# A fitted model's guesses for materials that may not exist (not simulated directly)

Calculations on GdTiSiO5 [P-1, #2] (at 300 K) with ML-r2SCAN+U yield an isotopically pure lattice thermal conductivity of 5.0 W/(m K).

Calculations on Au (111)/BaF2 (110) (fluorite structure) with ML-r2SCAN+rVV10 (remark: this method failed a lab check) yield a work of separation of 0.38 J/m².